| compound | symmetry | method | remark | result |
|---|---|---|---|---|
| orthorhombic In1 La1 Se3 | No. 62 | ML-DFT (r2SCAN) | - | shear modulus 30.1 GPa |
| monoclinic Ba1 In1 O5 Ta1 | No. 6 | ML-DFT (r2SCAN) | without LO-TO splitting | maximum zone-center phonon frequency (no LO-TO splitting) 840 1/cm |